Approximate values from a learned model for real and hypothetical materials (not first-principles results)

## N40H26K2O8 in C2/c, (100) surface, from the bulk band edges
ML-r²SCAN+rVV10 results
ionization potential: 6.04 eV

## BiInTe3 in Cmc21, (010) surface, from the bulk band edges
ML-DFT-HSE06 results
ionization potential: 5.43 eV

## In₂Ba₃As₄(011) surface in Pnma, from the bulk band edges
ML-r²SCAN+rVV10 results
ionization potential: 3.27 eV

## SnTeS₄(111) surface in P2/m, from the bulk band edges
ML-r²SCAN+rVV10 results
ionization potential: 5.89 eV

## Y₉Li₂RbH₃S₃O₁₂(100) surface in P2₁/m, from the bulk band edges
ML-DFT-HSE06 results
ionization potential: 3.77 eV

## Ga₂Si₂O₇(112) surface in P2₁/c, from the bulk band edges
ML-DFT-r2SCAN results
ionization potential: 8.66 eV

## SnSrTeO₆(101̄2) surface in P3̄1c, from the bulk band edges
ML-DFT-HSE06 results
ionization potential: 8.56 eV

## PbBa₂TeO₆(010) surface in C2/m, from the bulk band edges
ML-DFT-HSE06 results
ionization potential: 5.22 eV